Surrogate-model predictions

| formula | space group | system | method | remark | result |
|---|---|---|---|---|---|
| carbon | Fd-3m | complex of a substitutional silicon dopant and the vanadium interstitial | ML-predicted HSE06 | - | complex binding energy for Si_C⁰ + vanadium_i⁻ → (Si_C–vanadium_i)⁻ (energy cost of separating the pair) 1.14 eV |
| wurtzite GaN | - | nearest-neighbour configuration of F at an interstitial site and Re on the Ga sublattice | estimated HSE06 | - | equilibrium binding energy at the conduction band's bottom 0.3 eV |
| Si | Fd-3m | Ga migration by the interstitial mechanism, diamond-cubic, charge 0 | ML-HSE06 | - | migration barrier 1.41 eV |
| YF3 | - | Co_int, q = +3, orthorhombic | surrogate r2SCAN | - | energy barrier for diffusion (excluding formation) 1.96 eV |
| cubic Sc2O3 | Ia-3 | interstitial H atom directly beside one Ti atom in place of a host Sc atom | ML-estimated HSE06 | - | binding energy (positive if they attract) (Ti_Sc(+1) + H_i(-1) → Ti_Sc–H_i(0)) 0.78 eV |
| Hf0.5Zr0.5O2 in hafnia's polar orthorhombic form, with Hf and Zr in alternate (001) planes | - | Zr on the O sublattice with a vacant Zr site as its nearest neighbour | estimated HSE06 | shallow levels aren't counted | transition level above valence band (+2/0) 2.75 eV |
| α-Al2O3 | - | nearest-neighbour pair of the Na_Al substitutional defect and Hf on the Al sublattice | ML-estimated HSE06 | - | binding energy for Hf_Al(+1) + Na_Al(+1) → Hf_Al–Na_Al(+2) 0.13 eV |
| monoclinic HfO2 | P21/c | single K atom replacing Hf and an interstitial O atom side by side | ML-HSE06 | shallow levels aren't counted | thermodynamic 0/-1 level above the valence band 1.25 eV |
| cubic GaP | - | Sc_Ga substitution paired with interstitial Fe | ML-predicted HSE06 | shallow levels aren't counted | CBM-referenced depth of ε(+1/0) 1.12 eV |
| alpha-quartz SiO2 | - | Ca on Si's site next to Fe on Si's site | surrogate HSE06 | shallow levels aren't counted | transition level for -1/-2 relative to the VBM 3.47 eV |
| wurtzite BeO | - | substitutional scandium on the beryllium sublattice paired with a F_i interstitial | ML-HSE06 | - | binding energy (positive if they attract) (Sc_Be(-1) + F_i(-3) → Sc_Be–F_i(-4)) 1.36 eV |
| CaF2 | Fm-3m | La substituting for Ca and Te occupying one F site on neighbouring sites | estimated HSE06 | - | binding energy for La_Ca(0) + Te_F(-1) + e⁻ → La_Ca–Te_F(-2) 0.56 eV |